Surrogate-model predictions

Q: What does estimated HSE06 give for the Mn–Zr complex (Mn_Hf–Zr_Hf) in ferroelectric orthorhombic hafnium oxide?
A: The binding energy (positive if they attract) (Mn_Hf(-2) + Zr_Hf(0) → Mn_Hf–Zr_Hf(-2)) is 0.05 eV.